According to an ML model of the study of a defect (r2SCAN, against HSE06's band edges), the Mo_Al defect in monoclinic aluminum tantalate (AlTaO4) (C2/m) (remark: further charges may be stable) has a defect's formation energy in mid-gap, under the growth that favours it of -0.08 eV. At the ML-r2SCAN+rVV10 with HSE06 band edges level, the Tl_Ag defect in monoclinic SrYAgO3 (P2_1/m) (optimal growth conditions for forming the defect) (remark: further charges may be stable) shows a formation energy with Fermi level in mid gap of 1.11 eV. According to an ML model of the study of a defect (r2SCAN, against HSE06's band edges), Ba on Rb's site in RbKSe2 (P-62m) (remark: further charges may be stable) has a defect's formation energy in mid-gap, under the growth that favours it of 0.14 eV. At the ML-r2SCAN with HSE06 band edges level, the Au_i defect in hexagonal aluminum nitride (AlN) (P6_3mc) (optimal growth conditions for forming the defect) (remark: further charges may be stable) shows a formation energy with Fermi level in mid gap of 8.10 eV. At the ML-r2SCAN+rVV10 with HSE06 band edges level, the Sr_Ag defect in hexagonal BaAgSb (P6_3/mmc) (optimal growth conditions for forming the defect) (remark: further charges may be stable) shows a formation energy with Fermi level in mid gap of 1.64 eV. According to ML-r2SCAN with HSE06 band edges, the Al_O defect in orthorhombic YBiO3 (Pnma) (optimal growth conditions for forming the defect) (remark: further charges may be stable) has a formation energy with Fermi level in mid gap of 6.20 eV. At the ML model of the study of a defect (r2SCAN, against HSE06's band edges) level, interstitial Li in ZnGeO3 (R3c) (remark: further charges may be stable) shows a defect's formation energy in mid-gap, under the growth that favours it of 0.74 eV. According to ML-r2SCAN with HSE06 band edges, the W_i defect in rhombohedral K2MnW3O12 (R-3m) (optimal growth conditions for forming the defect) (remark: further charges may be stable) has a formation energy with Fermi level in mid gap of -0.49 eV. At the ML-r2SCAN with HSE06 band edges level, the Br_Se defect in monoclinic Mg6Se5S (C2/m) (optimal growth conditions for forming the defect) (remark: further charges may be stable) shows a formation energy with Fermi level in mid gap of -0.66 eV. At the ML-r2SCAN+rVV10 with HSE06 band edges level, the Te_i defect in rhombohedral thallium gallium telluride (TlGaTe2) (R3m) (optimal growth conditions for forming the defect) (remark: further charges may be stable) shows a formation energy with Fermi level in mid gap of 1.23 eV. At the ML-r2SCAN with HSE06 band edges level, the V_Ag defect in orthorhombic Ag2HgSiSe4 (Pmn2_1) (optimal growth conditions for forming the defect) (remark: further charges may be stable) shows a formation energy with Fermi level in mid gap of 0.16 eV. According to ML-r2SCAN+rVV10 with HSE06 band edges, the Te_Bi defect in monoclinic bismuth telluride (Bi2Te3) (C2/m) (optimal growth conditions for forming the defect) (remark: further charges may be stable) has a formation energy with Fermi level in mid gap of 0.40 eV. At the ML-r2SCAN with HSE06 band edges level, the Pr_Pt defect in tetragonal Zr3Pt2Se7O23 (P4/nmm) (optimal growth conditions for forming the defect) (remark: further charges may be stable) shows a formation energy with Fermi level in mid gap of 2.23 eV. According to ML-r2SCAN+rVV10 with HSE06 band edges, the V_S defect in monoclinic Ag2Al2Te3S (C2) (optimal growth conditions for forming the defect) (remark: further charges may be stable) has a formation energy with Fermi level in mid gap of 1.53 eV. At the ML-r2SCAN+rVV10 with HSE06 band edges level, Ga vacancy in In3GaAs4 (P-43m) (in the growth that favours it most) (remark: further charges may be stable) shows a formation energy with Fermi level in mid gap of 2.32 eV. At the ML-r2SCAN with HSE06 band edges level, the In_i defect in monoclinic La4In2O9 (P2_1/c) (optimal growth conditions for forming the defect) (remark: further charges may be stable) shows a formation energy with Fermi level in mid gap of 0.57 eV.